Values estimated by a neural network for known or invented materials.

With ML-r2SCAN, we obtain for BaY3TlO7 (P63/m) an estimated E_gap of 2.4 eV.
With ML-r2SCAN, we obtain for CaPd4Sb3 (Cmmm) an estimated E_gap of 0.0 eV.
Calculations on Ca2Se4Ti (Cm, #8) with ML-optB86b-vdW yield an estimated E_gap of 0.1 eV.
With ML-r2SCAN+rVV10, we obtain for Ba4RhAgNi2 (P-6m2) an estimated E_gap of 0.0 eV.
With ML-r2SCAN+rVV10, we obtain for AlAs2BGa10Sb10 (Pc, #7) an estimated E_gap of 0.5 eV.
Calculations on MgTe4Y2 (P-3m1, #164) with ML-r2SCAN+rVV10 yield an estimated E_gap of 1.3 eV.
Calculations on AgLa2S4Tl (Cmcm, #63) with ML-r2SCAN+rVV10 yield an estimated E_gap of 1.8 eV.
With ML-r2SCAN, we obtain for N3Ti2V (Immm, #71) an estimated E_gap of 0.0 eV.
Calculations on NiGeS3 (C2/m) with ML-r2SCAN+rVV10 yield an estimated E_gap of 1.1 eV.
With ML-r2SCAN+rVV10, we obtain for Cd3Ni2O5 (P1, #1) an estimated E_gap of 0.1 eV.
With ML-r2SCAN+rVV10, we obtain for Cs3OSb (I41/a, #88) an estimated E_gap of 1.0 eV.
With ML-r2SCAN, we obtain for Al5Rh6Ta (Cmmm, #65) an estimated E_gap of 0.0 eV.
Calculations on CdCu2GeS2Te2 (P1, #1) with ML-r2SCAN yield an estimated E_gap of 0.5 eV.
Calculations on Ca2Ir4SnSi3 (P-4m2) with ML-r2SCAN yield an estimated E_gap of 0.0 eV.
With ML-r2SCAN, we obtain for C7Ca4NWZr4 (Pmm2, #25) an estimated E_gap of 0.0 eV.
With ML-r2SCAN, we obtain for Cr3PuRe2Se8 (R-3m, #166) an estimated E_gap of 0.0 eV.